Estimated by a model fitted to DFT

HfZrO4 in Pc, Be on Hf's site next to interstitial Na, an ordered alloy / ML-predicted HSE06 / association energy for Be_Hf(-2) + Na_i(+1) → Be_Hf–Na_i(-1): 1.48 eV
beta-Si3N4 in P63/m, Sc on Si's site next to Zr on Si's site / ML-predicted HSE06 / complex binding energy, Sc_Si(-1) + Zr_Si(0) → Sc_Si–Zr_Si(-1): -0.02 eV
zinc-blende AlAs, Ca on Al's site next to Zr on Al's site / estimated HSE06 / binding energy of the pair in charge state +1: 0.19 eV
monoclinic Ga2O3, one Si atom in place of a host O atom and an interstitial H atom on neighbouring sites / surrogate HSE06 / E_B (neutral): 1.49 eV
cubic Sc2O3 in Ia-3, Fe_Sc substitutional defect with an empty O lattice site as its nearest neighbour / ML-estimated HSE06 / binding energy of the pair in charge state +2: 0.4 eV
wurtzite GaN, Cl_N-In_Ga complex / surrogate HSE06 / binding energy of the complex formed via Cl_N(0) + In_Ga(0) → Cl_N–In_Ga(0): 0.25 eV
monoclinic HfO2, complex of B on the Hf site and Se in place of one O atom / estimated HSE06 / defect-pair binding energy for B_Hf(-2) + Se_O(0) → B_Hf–Se_O(-2): 1.85 eV
cubic BAs in F-43m, In_B-Mg_B pair / surrogate HSE06 / binding energy (positive if they attract) (In_B(0) + Mg_B(-1) + h⁺ → In_B–Mg_B(0)): 0.1 eV